Estimated by a model fitted to DFT

YRh₂(110) on Gd₂Sn₂O₇(110); estimated r2SCAN+rVV10 (remark: this method failed a lab check: work of separation); interfacial work of separation 2.1 J/m^2
LaMg₃(111) on Na₂S(110); estimated r2SCAN+rVV10 (remark: this method failed a lab check: work of separation); interfacial work of separation 0.9 J/m^2
Nb₅Te₄(100) on Ge₂As₂Te₅(0001); estimated r2SCAN+rVV10 (remark: this method failed a lab check: work of separation); interfacial work of separation 0.2 J/m^2
Pm-3m TiRe(110) on P213 CoSi(111); estimated r2SCAN+rVV10; interfacial work of separation 4.9 J/m^2
TiSi₂(010) [Cmcm] on NaF(100); estimated r2SCAN+rVV10 (remark: this method failed a lab check: work of separation); interfacial work of separation 0.6 J/m^2
NdSb(100) on ScN(100); estimated r2SCAN+rVV10 (remark: this method failed a lab check: work of separation); interfacial work of separation 0.9 J/m^2
Cu(110) on ScAl₃(110); estimated r2SCAN+rVV10; interfacial work of separation 3 J/m^2
LaInO₃(100) on TlBr(110); estimated r2SCAN+rVV10; interfacial work of separation 0.8 J/m^2
Y₅Ge₃(0001) on Ti(0001); estimated r2SCAN+rVV10; interfacial work of separation 2.9 J/m^2
Re(0001) deposited on TaSi₂(112̄1) (C40 type); estimated r2SCAN+rVV10 (remark: this method has passed no lab check, and failed one on pairs that react); interfacial work of separation 4.8 J/m^2
TaC(100) on LuNbO₄(110); estimated r2SCAN+rVV10 (remark: this method failed a lab check: work of separation); interfacial work of separation 1.1 J/m^2
PtCoO₂(0001) on RbSmSe₂(0001); estimated r2SCAN+rVV10 (remark: this method failed a lab check: work of separation); interfacial work of separation 1.1 J/m^2
Y(0001) deposited on B-terminated YB₂(0001) (aluminium diboride type); estimated r2SCAN+rVV10 (remark: this method has passed no lab check, and failed one on pairs that react); interfacial work of separation 5.3 J/m^2
Ti₃AlN(100) on t-HfO₂(001); estimated r2SCAN+rVV10 (remark: this method failed a lab check: work of separation); interfacial work of separation 1.9 J/m^2
F-43m NbFeSb(110) on Pmc21 ScAlN2(010) [wurtzite (10-10)]; estimated r2SCAN+rVV10; interfacial work of separation 2.1 J/m^2
Sr₂NBr(101̄4) on LaYO₃(100); estimated r2SCAN+rVV10; interfacial work of separation 0.8 J/m^2
Pnma HfSi(110) on Fd-3m Ge(100); estimated r2SCAN+rVV10 (remark: this method failed a lab check: work of separation); interfacial work of separation 1.8 J/m^2
I4/mmm TiGa3(101) on Pnma SrV2O6(100); estimated r2SCAN+rVV10 (remark: this method failed a lab check: work of separation); interfacial work of separation 1 J/m^2
Pm-3m TbHg(110) on Pm-3m SrTl(100); estimated r2SCAN+rVV10; interfacial work of separation 1.5 J/m^2
ZrIr₃(110) on TaN(101̄1) [P6̄2m]; estimated r2SCAN+rVV10; interfacial work of separation 4.1 J/m^2
TiAl(101) deposited on MgO(110) (rock salt type); estimated r2SCAN+rVV10 (remark: this method failed a lab check: a work of adhesion's change between two substrates); interfacial work of separation 1.9 J/m^2
Pt(111) on Zr₃GeO₈(101); estimated r2SCAN+rVV10 (remark: this method failed a lab check: work of separation); interfacial work of separation 1.6 J/m^2
NiSi(001) on Zr(0001); estimated r2SCAN+rVV10; interfacial work of separation 4.5 J/m^2
P212121 BeO2H2(011) on Fm-3m Li3Sb(111); estimated r2SCAN+rVV10; interfacial work of separation 0.5 J/m^2
RbPrSe₂(101̄1) on Nd₂O₂Te(103); estimated r2SCAN+rVV10; interfacial work of separation 0.7 J/m^2
ZrSi₂(010) on Y₃TaO₇(010); estimated r2SCAN+rVV10 (remark: this method failed a lab check: work of separation); interfacial work of separation 1.5 J/m^2
Co₂MnGa(100) on Na₂Se(111); estimated r2SCAN+rVV10 (remark: this method failed a lab check: work of separation); interfacial work of separation 0.7 J/m^2
Fddd TiSi2(111) on P4/mcc NbTe4(100); estimated r2SCAN+rVV10; interfacial work of separation 0.6 J/m^2
CaNb₂O₆(010) on rhombohedral LaAlO₃(101̄4); estimated r2SCAN+rVV10; interfacial work of separation 1.6 J/m^2
β-MoTe₂(001) on NbSb₂(001); estimated r2SCAN+rVV10; interfacial work of separation 1.2 J/m^2
Pt₂Si(112) on NdGa₂(0001); estimated r2SCAN+rVV10; interfacial work of separation 3.3 J/m^2
R-3m Pt2Te3(0001) on F-43m AlAs(111)A; estimated r2SCAN+rVV10 (remark: this method failed a lab check: work of separation); interfacial work of separation 0.6 J/m^2